Mg6 S1 Se5 (C2/m), substitutional Br on the Se site (Br(Se)) / ML-hybrid DFT (HSE06) (remark: further charges may be stable) / donor level (+1/0) above E_v 2.79 eV